ML-r2SCAN gives Al6 Ba4 O12 Te1 [I-43m] (temp. 300 K) a median free path (heat carriers) of 4.2 nm.
ML-r2SCAN gives Ag1 Nb1 O4 Pd1 [Imm2] (temp. 300 K) a median free path (heat carriers) of 4.2 nm.
ML-r2SCAN gives LaSeF [P63/mmc] (at 300 K) a median free path (heat carriers) of 16.4 nm.
ML-r2SCAN predicts that F2 K1 Sc1 [Pm] (temp. 300 K) has a median free path (heat carriers) of 8.8 nm.
ML-r2SCAN gives Al7 Ni1 O48 W12 [P1] (temp. 300 K) a median free path (heat carriers) of 24.9 nm.
ML-r2SCAN+U predicts that Ba1 Bi3 Fe3 O12 Po1 [R3] (temp. 300 K) has a median free path (heat carriers) of 26.8 nm.
ML-r2SCAN gives Cl1 Cs3 O10 Rb2 Zr2 [P-1] (temp. 300 K) a median free path (heat carriers) of 6.3 nm.
ML-r2SCAN gives Br4 Cl2 Cu3 O6 Sr6 [C222] (temp. 300 K) a median free path (heat carriers) of 9.9 nm.
ML-r2SCAN+rVV10 predicts that N1 P3 Sn2 Zn2 [C2] (temp. 300 K) has a median free path (heat carriers) of 264 nm.
ML-r2SCAN predicts that Ca3 Sb20 Te35 Zn2 [P21/c] (temp. 300 K) has a median free path (heat carriers) of 13.0 nm.
ML-r2SCAN gives Ce1 Na2 Te3 [C2/m] (temp. 300 K) a median free path (heat carriers) of 20.7 nm.
ML-r2SCAN+rVV10 gives Se2 Sr3 Te1 [P-3m1] (temp. 300 K) a median free path (heat carriers) of 26.1 nm.